Approximate values from a learned model for materials that may not exist

Hf3Ni12Ag5Ge2Ir18 (space group P4/mmm) by ML-DFT-r2SCAN → Im ε_inter at ħω = 1.5 eV 37
ZrCu2RhGa4 (space group R-3m, #166) by ML-DFT-r2SCAN → energy of cohesion 4.2 eV atom⁻¹
Fm-3m LiBr(100) on F-43m CdTe(110) by ML-r2SCAN+rVV10 with HSE06 band edges → CBO (film − the substrate) 3.1 eV
Rb4As2O5 (space group Cm, #8) by ML-DFT-r2SCAN → ρ 3.8 g/cm3